monoclinic Ag<sub>3</sub>SnCl<sub>7</sub> [No. 8]
functional: ML-r²SCAN
elastic constant (C66): 7.9 GPa